Machine-learning estimates, not calculations

ML-predicted HSE06 run on zinc blende InP, nearest-neighbor Mn_In–Y_In pair (remark: shallow levels aren't counted) finished: transition level ε(1+/0) measured down from the CBM = 1.12 eV
estimated HSE06 run on alpha-quartz SiO2 [P3221], Cu on Si's site next to interstitial H (remark: shallow levels aren't counted) finished: transition level ε(0/1−) measured down from the CBM = 5.52 eV